- nickel dinitrate (Ni(NO₃)₂) (space group R3̄): ML-HSE06+D3 energy of formation -0.51 eV/atom